Predictions of a model fitted to DFT for real and hypothetical materials (not simulated directly).

Calculations on WSr₃O₆ in Fm-3m, cubic with ML-r²SCAN (remark: without LO-TO splitting) yield a top zone-centre optical mode of 811 1/cm.
With ML-r²SCAN, we obtain for Ta₂Ca₂O₇ in Imma, orthorhombic (remark: without LO-TO splitting) a top zone-centre optical mode of 914 1/cm.
Calculations on C₁₅H₁₈O₃ in Pc, monoclinic with ML-r²SCAN (remark: without LO-TO splitting) yield a top zone-centre optical mode of 3213 1/cm.
With ML-r2SCAN+U, we obtain for MoTl₂F₅ in C2/c, monoclinic (remark: without LO-TO splitting) a top zone-centre optical mode of 538 1/cm.